| crystal | space group | system | theory | remark | result |
|---|---|---|---|---|---|
| monolayer ZrS3 on PtTe2 | - | - | ML-r2SCAN+rVV10 | - | unrelaxed work of separation 0.30 J/m² |
| PdMgS$_{3}$ | C2/m, No. 12 | N$_{S}$ center | ML-HSE06 | further charges may be stable | transition level above valence band (0/-1) 0.93 eV |
| CsScP$_{2}$S$_{6}$(11$\bar{2}$3) surface | P312, No. 149 | - | ML-r2SCAN+rVV10 | - | ionization potential 5.73 eV |
| Li2LaAlSe4 | I-42m | - | ML-HSE06 | - | electronic permittivity 6.01 |
| P-4m2 InGaP2(100) [zincblende (110)] on Fm-3m SnTe(100) | - | - | ML-r2SCAN+rVV10 | this method failed a lab check | work of separation 0.54 J/m² |
| Na$_{4}$ZnP$_{2}$ | R$\bar{3}$m, No. 166 | - | ML-r²SCAN | - | shear modulus 13.9 GPa |
| C4H5AgN2 | P21/c | H vacancy | ML-DD-RSH-CAM | further charges may be stable | transition level above valence band (+1/0) 1.12 eV |
| Y$_{2}$Pd$_{9}$V | P4/mmm, No. 123 | - | ML-r²SCAN | - | shear modulus 61 GPa |
| largely disordered Al$_{3}$Cd/a-Al$_{2}$O$_{3}$ gate stack | - | - | ML-r²SCAN | a learned potential made the glass | unrelaxed work of separation 1.68 J/m² |
| Au2Pd2Se | I4/mmm | - | ML-r²SCAN | - | formation energy -0.05 eV/atom |
| CaPbV$_{2}$O$_{8}$ | C2, No. 5 | - | ML-HSE06 | - | electronic permittivity 4.25 |
| amorphous Hf50W43Mo7 oxide | - | - | ML-r²SCAN | a learned potential made the glass | static dielectric constant 12.7 |
| P63/mmc Ta3AlC2(0001) on I-42d CuInTe2(001) | - | - | ML-r2SCAN+rVV10 | this method failed a lab check | work of separation 2.68 J/m² |
| cubic GaN(110)/cubic ScPtSb(110) junction | - | - | ML-r2SCAN+rVV10 with HSE06 band edges | - | valence offset (film less substrate) -2.36 eV |
| PrMgRhAl3 | Pmma | Al and Mg on each other's sites, charge: 0 | ML-r²SCAN | - | energy to exchange two nearby atoms 0.63 eV |
| WSi$_{2}$N$_{4}$ monolayer contacted by TiTe$_{2}$ | - | - | ML-r2SCAN+rVV10 | - | unrelaxed work of separation 0.28 J/m² |